# A fitted model's guesses for possibly hypothetical materials (not simulated directly)

With ML-r2SCAN+rVV10, we obtain for Tb7CaI12 (P21/c, No. 14) a ΔH_f of -1.42 eV atom⁻¹.
Calculations on Sc4AlN4 (I4/m, No. 87) with ML-DFT-r2SCAN yield a ΔH_f of -1.80 eV atom⁻¹.
With ML-r2SCAN+rVV10, we obtain for Rb4OI2 (I4/mmm, No. 139) a ΔH_f of -1.48 eV atom⁻¹.
With ML-r2SCAN+rVV10, we obtain for CaDyO2F (Cmcm, No. 63) a ΔH_f of -3.78 eV atom⁻¹.
With ML-r2SCAN+rVV10, we obtain for Ta6Sn3Te4Ir3Se17 (Cmmm) a ΔH_f of -0.64 eV atom⁻¹.
With ML-DFT-r2SCAN, we obtain for Mg8Sn4Bi (Pm-3m) a ΔH_f of -0.12 eV atom⁻¹.
With ML-DFT-r2SCAN, we obtain for Ca5Pd3 (I4/mcm, No. 140) a ΔH_f of -0.58 eV atom⁻¹.
With ML-r2SCAN+rVV10, we obtain for Sc15Te4AsSe8S2 (Cm, No. 8) a ΔH_f of -1.75 eV atom⁻¹.
With ML-HSEsol, we obtain for Cd2MgAlSi2As5Se (P1) a ΔH_f of -0.41 eV atom⁻¹.
Calculations on MoI2Cl2 (Cmmm, No. 65) with ML-r2SCAN+U+rVV10 yield a ΔH_f of -0.66 eV atom⁻¹.
With ML-optB86b-vdW, we obtain for Sr2Zr2N3 (R-3m) a ΔH_f of -1.39 eV atom⁻¹.
With ML-r2SCAN+rVV10, we obtain for TiGeO4 (I41md, No. 109) a ΔH_f of -2.61 eV atom⁻¹.